Estimates from a network trained on simulations for known or invented materials (not simulated directly):

| crystal | symmetry | method | remark | predicted electronic band gap [eV] |
|---|---|---|---|---|
| Lu<sub>6</sub>SrSnO<sub>12</sub> | Pcca, No. 54 | ML-hybrid DFT (HSE06) | - | 4.79 |
| InSnBi<sub>2</sub> | P4/mmm, No. 123 | ML-hybrid DFT (HSE06) | - | 0.00 |
| RbMgAlAs<sub>2</sub> | Cccm, No. 66 | ML-hybrid DFT (HSE06) | - | 2.15 |
| Ag2MoH6 | P-1 | ML-hybrid DFT (HSE06) | - | 0.88 |
| MgTi(AsO4)2 | C2/m | ML-DD-r2SCANH | - | 5.26 |
| Mg<sub>3</sub>MoN<sub>4</sub> | Pmn2<sub>1</sub>, No. 31 | ML-G0W0 with spin-orbit coupling | - | 4.78 |
| TlVO<sub>2</sub>(NO<sub>3</sub>)<sub>2</sub> | P2<sub>1</sub>2<sub>1</sub>2<sub>1</sub>, No. 19 | ML-hybrid DFT (HSE06) | - | 3.27 |
| CsPrP<sub>4</sub>O<sub>12</sub> | P2<sub>1</sub>/c, No. 14 | ML-HSE06+D3 | 4f levels left out | 7.57 |